Q: What does ML-r2SCAN+rVV10 give for Ir(111) on In2O3(110) (bixbyite structure) (remark: this method failed a lab check)?
A: The interfacial work of separation is 1.85 J/m2.

Q: What does ML-r2SCAN+rVV10 give for TiAl(101) deposited on LiF(110) (remark: this method failed a lab check)?
A: The interfacial work of separation is 0.68 J/m2.

Q: What does ML-r2SCAN+rVV10 give for Pb(111) deposited on LiNbO3(11−20) (remark: this method failed a lab check)?
A: The interfacial work of separation is 0.36 J/m2.

Task: estimate the ML-r2SCAN+rVV10 result for Ta(110) on PbF2(111) (fluorite structure) (remark: this method failed a lab check).
Answer: interfacial work of separation 1.57 J/m2

Task: estimate the ML-r2SCAN+rVV10 result for Ga(010) deposited on LiCl(001) (remark: this method failed a lab check).
Answer: interfacial work of separation 0.19 J/m2

Task: estimate the ML-r2SCAN+rVV10 result for Ag(001) deposited on Ti-terminated TiB2(0001) (remark: this method failed a lab check).
Answer: interfacial work of separation 3.33 J/m2

Q: What does ML-r2SCAN+rVV10 give for Nb(110) deposited on VC(001) (remark: this method failed a lab check)?
A: The interfacial work of separation is 4.04 J/m2.

Task: estimate the ML-r2SCAN+rVV10 result for Mo(110) on Ti2N(101) (anti-rutile structure) (remark: this method failed a lab check).
Answer: interfacial work of separation 3.72 J/m2

Task: estimate the ML-r2SCAN+rVV10 result for Ag(001) on MoC(10−11) (tungsten carbide structure) (remark: this method failed a lab check).
Answer: interfacial work of separation 2.33 J/m2

Q: What does ML-r2SCAN+rVV10 give for Ag(111) deposited on Ta2C(0001) (remark: this method failed a lab check)?
A: The interfacial work of separation is 3.32 J/m2.

Task: estimate the ML-r2SCAN+rVV10 result for Ca(001) deposited on CaZrO3(001) (remark: this method failed a lab check).
Answer: interfacial work of separation 1.12 J/m2

Q: What does ML-r2SCAN+rVV10 give for Ru(0001) on Y2O3(110) (bixbyite structure) (remark: this method failed a lab check)?
A: The interfacial work of separation is 1.46 J/m2.

Task: estimate the ML-r2SCAN+rVV10 result for Sr(111) deposited on MgF2(110) (remark: this method failed a lab check).
Answer: interfacial work of separation 0.73 J/m2

Q: What does ML-r2SCAN+rVV10 give for Ni(001) on YOF(0001) (rhombohedral oxyfluoride structure) (remark: this method failed a lab check)?
A: The interfacial work of separation is 0.62 J/m2.

Task: estimate the ML-r2SCAN+rVV10 result for Zn(0001) deposited on α-cristobalite-structured SiO2(001) (remark: this method failed a lab check).
Answer: interfacial work of separation 0.98 J/m2

Task: estimate the ML-r2SCAN+rVV10 result for W(110) deposited on IrO2(101) (remark: this method failed a lab check).
Answer: interfacial work of separation 4.66 J/m2

Q: What does ML-r2SCAN+rVV10 give for Al3Sc(111) on MoB2(01−12) (rhombohedral MoB2 structure) (remark: this method failed a lab check)?
A: The interfacial work of separation is 3.15 J/m2.

Task: estimate the ML-r2SCAN+rVV10 result for Cu(001) deposited on Ni2B(112) (remark: this method failed a lab check).
Answer: interfacial work of separation 3.67 J/m2

Task: estimate the ML-r2SCAN+rVV10 result for La(111) deposited on TaN-terminated ε-TaN-structured TaN(11−21) (remark: this method failed a lab check).
Answer: interfacial work of separation 2.80 J/m2

Task: estimate the ML-r2SCAN+rVV10 result for CuAu(101) on BeO(11−20) (wurtzite structure) (remark: this method failed a lab check).
Answer: interfacial work of separation 0.59 J/m2

Task: estimate the ML-r2SCAN+rVV10 result for W(110) deposited on Nb2C(01−12) (remark: this method failed a lab check).
Answer: interfacial work of separation 4.27 J/m2

Q: What does ML-r2SCAN+rVV10 give for Cu(001) deposited on TiSi(210) (remark: this method failed a lab check)?
A: The interfacial work of separation is 3.04 J/m2.

Q: What does ML-r2SCAN+rVV10 give for RuAl(110) on AlF3(01−12) (rhombohedral trifluoride structure) (remark: this method failed a lab check)?
A: The interfacial work of separation is 0.46 J/m2.

Q: What does ML-r2SCAN+rVV10 give for Pb(001) deposited on KBr(001) (remark: this method failed a lab check)?
A: The interfacial work of separation is 0.22 J/m2.